Values estimated by a neural network:

With ML-r2SCAN+rVV10, we obtain for Si4Ge6As2H20N3 [P2/m] an estimated E_gap of 2.50 eV.
With ML-r2SCAN, we obtain for Hf3As2 [Pnma] an estimated E_gap of 0.00 eV.
With ML-r2SCAN+rVV10, we obtain for U2TlSe6 [Immm] an estimated E_gap of 0.00 eV.
With ML-r2SCAN, we obtain for DyHfMg2ZnFe2 [Pm] (remark: 4f levels left out) an estimated E_gap of 0.00 eV.
With ML-r2SCAN, we obtain for AuCu3Sc2 [P4mm] an estimated E_gap of 0.00 eV.
Calculations on AgTi2N [Cmcm] with ML-r2SCAN yield an estimated E_gap of 0.00 eV.
With ML-r2SCAN, we obtain for GaFe4Ti3 [P4/mmm] an estimated E_gap of 0.00 eV.
Calculations on Ni3Pt6InGe2Ga6 [P-62m] with ML-r2SCAN yield an estimated E_gap of 0.00 eV.
With ML-r2SCAN, we obtain for Mg2GaSbAu12 [Ibam] an estimated E_gap of 0.00 eV.
Calculations on In2Au3Ag2 [C2/m] with ML-r2SCAN yield an estimated E_gap of 0.00 eV.
With ML-r2SCAN+rVV10, we obtain for U3Rb4S10 [I4/mmm] an estimated E_gap of 0.00 eV.
Calculations on AlFeBe2 [Fm-3m] with ML-r2SCAN yield an estimated E_gap of 0.00 eV.
Calculations on PuInTi2 [P63/mmc] with ML-r2SCAN yield an estimated E_gap of 0.00 eV.
Calculations on Si7H3BrFClO3 [P21] with ML-r2SCAN+rVV10 yield an estimated E_gap of 2.38 eV.
Calculations on Se2B [Pnma] with ML-r2SCAN yield an estimated E_gap of 1.52 eV.
Calculations on Li2As3Pd2Se3S6 [Fmmm] with ML-r2SCAN yield an estimated E_gap of 0.00 eV.